# Surrogate-model predictions for real and hypothetical materials (not calculations)

β-AlGaO3/β-(AlxGa1−x)2O3 (x = 0.375) heterostructure on a (−201) β-Al0.5Ga1.5O3 substrate by an ML model of a dielectric-dependent hybrid + spin-orbit coupling (remark: this method failed a lab check) -> valence band step from β-Al0.75Ga1.25O3 to β-AlGaO3 -0.07 eV
MnNi6As (201) (P4/mmm) by ML-DFT-r2SCAN -> energy of oxygen adsorption with the regularized-restored SCAN (r²SCAN) functional -0.28 eV
Pd3Cd/amorphous Al2O3 by ML-DFT-r2SCAN (remark: a learned potential made the glass) -> unrelaxed interfacial separation energy per unit area 0.96 J/m^2
I41/amd TbVO4(110) on P4/nmm BaHfN2(001) by ML-r2SCAN+rVV10 with HSE06 band edges (remark: 4f levels left out) -> valence band step from BaHfN2 to TbVO4 -3.90 eV
Hf(TeO3)2 (Pa-3) by ML-r2SCAN+rVV10 -> bulk modulus B0 33.9 GPa
BaGa2ZrO6 (P-1), point defect Vac_O by ML-r2SCAN with HSE06 band edges (remark: further charges may be stable) -> charge-state transition level (0/-) referenced to the VBM 4.89 eV
IrGe3O8 (Cmmm) by ML-DFT-HSE06 -> ΔHf -1.45 eV per atom
Sr5(BO3)3F (Pnma), point defect Vac_F⁰, F-rich conditions by ML-DFT-r2SCAN -> E_form 6.92 eV
CaGeO3 (Pnma), (012) surface by ML-DFT-r2SCAN -> VBM depth below vacuum 6.84 eV
R-3c LaAlO3(01-12) on R3m InSe(0001) by ML-r2SCAN+rVV10 (remark: this method failed a lab check) -> ideal work of separation (W_sep) 0.39 J/m^2
orthorhombic Ca3SiO(001) on top of zinc-blende AlSb(110) by ML-r2SCAN+rVV10 (remark: this method failed a lab check) -> ideal work of separation (W_sep) 1.24 J/m^2
LaMg5Ga2 (Amm2), Ga migration by the vacancy mechanism, path: the easiest by ML-r2SCAN on a learned potential's paths -> migration barrier 1.17 eV
Ag2SeF6 (C2/m) by ML-DFT-r2SCAN -> estimated electronic band gap 2.84 eV
cubic K2Pt(110) on top of tetragonal CuGaSe2(101) by ML-r2SCAN+rVV10 (remark: this method failed a lab check) -> ideal work of separation (W_sep) 1.04 J/m^2
melt-quenched amorphous Ta0.51Ti0.3Al0.12Nb0.07O2.23 by ML-r2SCAN+rVV10 (remark: a learned potential made the glass) -> gravimetric density 6.03 g/cm³
VIr3/CdZnTe2(001) interface by ML-r2SCAN with HSE06 band edges (remark: this method failed a lab check) -> Schottky barrier height for electrons 0.97 eV